Estimates, from a fitted model

# ML-estimated elastic constant C12 [GPa]; ML-estimated Debye θ [kelvin]; ML-estimated enthalpy of formation from the elements [eV per atom]
KEuO2 (space group R-3c), 48, 336, -2.8
Rb2PtBr6, 10, 124, -1.2
CaHf3N2O12, 90, 380, -2.4
Cs3Na3Al2Cd3F18, 30, 298, -3.1
Rb3Bi1.57Sb0.43Cl9, 10, 158, -1.6
Mn0.735Fe0.245Mg0.01Sr0.01CO3, 100, 500, -1.8
Ho2Cd3S6, 48, 229, -1.5
Cu2TiO4, 110, 451, -1.9